These calculated values have been blurred a little, so none is exact.

For the magnesium–oxygen complex (MgGa–ON) in gallium nitride, the association energy (positive = bound) for Fermi energy at the valence band edge expected from approximate DFT-HSE06 is about 1.2 eV.
[approximate r2SCAN+rVV10 with HSE06 band edges] The ΔE_c (CaFI relative to CdCl₂) for the CaFI/CdCl₂ vdW heterojunction is about 1.87 eV.
Evaluating the work of separation with slabs frozen at the interface geometry for crystalline TaVC₂ on an a-HfO₂ substrate (remark: a learned potential made the glass) with approximate DFT-r2SCAN gives 1.62 J/m2.
If you need the energy at the substitutional site in the second Ge atomic layer relative to the main interface site for Bi in place of Ge or Si at the interface of Ge on Si(111) (1.95×10¹⁴ per cm²), approximate DFT-r2SCAN gives about 0.1 eV.
Applied to the aluminum–magnesium complex (AlSi–MgSi) in 4H-silicon carbide, approximate DFT-r2SCAN gives the E(−/2−) - E_VBM as 1.1 eV.
With the approximate DFT-HSE06 functional, the E(+/−) - E_VBM for the gallium–copper complex (Ga_Al–Cuᵢ) in α-alumina (R-3c) (remark: the host may rearrange around Ga_Al–Cu_i(-1)) works out to about 6.66 eV.
The approximate r2SCAN with HSE06 band edges functional places the n-type Schottky barrier for HfNi₂Si₂/β-Ga₂O₃(001) (remark: this method failed its lab check) at 0.3 eV.
The predicted ΔE_c (WSTe relative to Mo₀.₂₅W₀.₇₅Se₂) for the WSTe/Mo₀.₂₅W₀.₇₅Se₂ vdW heterojunction, using approximate r2SCAN+rVV10 with HSE06 band edges, is 0.56 eV.
The ΔE_v (CaAgP relative to TiS₂) obtained with approximate r2SCAN+rVV10 with HSE06 band edges for CaAgP(0001) [P-62m] on top of TiS₂(0001) [P-3m1] is about 0.85 eV.
The predicted ΔE_v (Hg₀.₆₂₅Zn₀.₃₇₅S₀.₁₈₇₅Se₀.₈₁₂₅ relative to Hg₀.₀₆₂₅Zn₀.₈₇₅Cd₀.₀₆₂₅Se₀.₄₃₇₅Te₀.₅₆₂₅) for the interface of Hg₀.₆₂₅Zn₀.₃₇₅S₀.₁₈₇₅Se₀.₈₁₂₅ with Hg₀.₀₆₂₅Zn₀.₈₇₅Cd₀.₀₆₂₅Se₀.₄₃₇₅Te₀.₅₆₂₅, coherently strained to (001)-oriented InP, using approximate HSE06 + SOC, is -0.42 eV.
